Estimates, from a fitted model

Columns: ML-estimated lattice constant c [Å]; ML-estimated Debye temperature Θ_D [K]
CHgPN [P4/nmm]: 7.62 182
TbGa12 [I4/mmm]: 7.11 272
PPt [P63/mmc]: 6.07 245
Ti2HfBr2 [P-3m1]: 11.79 223
manganese magnesium titanium oxide (Mn₀.₄₄Mg₀.₅₆TiO₃) [R3̄]: 14.07 613
Rb₂Mg₃GeAs₄ [I4/mmm]: 12.82 249
erbium molybdenum sulfide (ErMo₆S₈) [R3̄]: 11.13 333
SmSiIr [P6/mmm]: 6.15 244
lanthanum indium germanide (LaIn₂Ge₂) [I4/mmm]: 9.74 219
In-Al-Cu compound InAl₂Cu₂ [P4/nmm]: 7.53 329
FePd3C4 [P4/mmm]: 4.631 356
CoOPY [P4/nmm]: 8.78 427
Tl₂MnSiTe₄ [I4̄2m]: 7.65 133
Tb₀.₆₇Ho₀.₃₃PO₄ [I4₁/amd]: 6.66 488
BaSiH6 [R-3m]: 8.00 352
scandium titanium nickel boride (Sc₂TiNi₅B₂) [P4/mbm]: 3.822 477
CuNO [P6mm]: 5.39 283
La-Al-Au compound LaAl₂Au₂ [I4/mmm]: 9.98 237
Sn₂OSe [R3m]: 12.61 197
lithium calcium zinc phosphide (LiCa₂Zn₂P₃) [P6₃/mmc]: 10.72 416
SrLa₆H₁₂Os [R3̄]: 9.97 281
YMn2TaO6 [R3]: 14.65 446
Er-V compound ErV₂ [P6₃/mmc]: 7.64 207
V₀.₁₅TaS₁.₉₆O₀.₀₄ [P3̄m1]: 12.23 287
Ba-Zn-Ca compound Ba(ZnCa)₂ [P4/nmm]: 11.15 184
zirconium iron lead carbide (Zr₂Fe₀.₇₃Pb₀.₂₇C) [P6₃/mmc]: 10.85 383
cesium holmium chloride (Cs₃Ho₂Cl₉) [R3̄c]: 16.50 167
Er₂I₂C [P3̄m1]: 13.97 182
NiSiN2 [P63/mmc]: 8.52 704
Sm-Ni-Pd-Cd compound Sm₂Ni₀.₅₇₉Pd₁.₃₅₁Cd [P4/mbm]: 3.989 211
Cs₂Ge(NH₂)₆ [P3̄]: 7.10 282
NiV4 [R-3m]: 9.57 443